Estimated by a model fitted to DFT

Formula & Functional & Remark & Result \\
\hline
I$\bar{4}$2m Zr$_{3}$GeO$_{8}$(001) on a Fm$\bar{3}$m praseodymium nitride (100) substrate & ML-r²SCAN+rVV10 & - & separation work 1.84 J m-2 \\
Fm-3m CsF(100) on I4/mmm Ba4As2O(001) & ML-r²SCAN+rVV10 & - & separation work 0.45 J m-2 \\
R32 trinickel diselenide (01$\bar{1}$2) on a P2$_{1}$/c arsenic trisulfide (010) substrate & ML-r²SCAN+rVV10 & this method failed a lab check: work of separation & separation work 0.42 J m-2 \\
Fm-3m K2SnCl6(110) on Fd-3m Ge(111) & ML-r²SCAN+rVV10 & - & separation work 0.39 J m-2 \\
P6$_{3}$/mmc magnesium(10$\bar{1}$1) on a Fm$\bar{3}$m tantalum carbide (100) substrate & ML-r²SCAN+rVV10 & - & separation work 1.92 J m-2 \\
Fd-3m HfW2(100) on Im-3m Nb(100) & ML-r²SCAN+rVV10 & - & separation work 5.23 J m-2 \\
strontium(001)/PdCoO$_{2}$(01$\bar{1}$2) (delafossite structure) & ML-r²SCAN+rVV10 & this method has passed no lab check, and failed one on pairs that react & ideal work of separation (W$_{sep}$) 2.1 J m-2 \\
Fm-3m Al(111) on Fm-3m Cs2TeBr6(111) & ML-r²SCAN+rVV10 & this method failed a lab check: work of separation & separation work 0.44 J m-2 \\
I4/mmm titanium trialuminide (112) on a R$\bar{3}$m Bi$_{3}$Se$_{4}$(0001) substrate & ML-r²SCAN+rVV10 & - & separation work 1.29 J m-2 \\
Fm$\bar{3}$m lithium hydride (100) on a C2/m bismuth diselenide (100) substrate & ML-r²SCAN+rVV10 & - & separation work 0.41 J m-2 \\
Im$\bar{3}$m molybdenum(110) on a Pnma germanium selenide (001) substrate & ML-r²SCAN+rVV10 & this method failed a lab check: work of separation & separation work 2.61 J m-2 \\
Pmmn Cu3Sn(001) on P4/nmm SnO(001) & ML-r²SCAN+rVV10 & this method failed a lab check: work of separation & separation work 0.44 J m-2 \\